Estimates, from a fitted model

# ML-estimated bulk modulus [GPa]
Rh5Sb3 = 166
EuFe2As1.12P0.88 = 51
La2Mg2CrSi2O12 = 109
Mo3Sb5.37Te1.63 = 111
AgGa4 = 66
CdIn2C4N4 = 24.1
Sn2SO = 32.8
Y2Pr3Nb3Ti2O19 = 142
SmCuO3 = 164
K0.99Cs0.01I = 12.1
AlNi4B7 = 222
KFe2Sb2 = 34.4
Pr2DyYO6 = 146
IrGeO4 (I41/a) = 269
HgSeS4 = 20.9
TeS2 (tellurium disulfide) = 16.3